Estimated by a model fitted to DFT

{"compound": "P6_3mc gallium nitride (0001)A grown on P4_2/nmc zirconia(101)", "method": "ML-estimated r2SCAN+rVV10", "work of separation per unit area [J m-2]": 1.83}